CsBaTaO4 [P4/nmm], (001) surface
functional: ML-r²SCAN+rVV10
ionization energy: 3.3 eV

Ta2Pt3S8(1 1 1) slab [No. 55]
functional: ML-DFT-r2SCAN
ionization energy: 5.6 eV

Li3OBr (lithium oxybromide) [No. 194], (0001) face
functional: ML-DFT-r2SCAN
ionization energy: 6.3 eV

SrLa2SnO6(01-15) slab [No. 146]
functional: ML-DFT-r2SCAN
ionization energy: 4.9 eV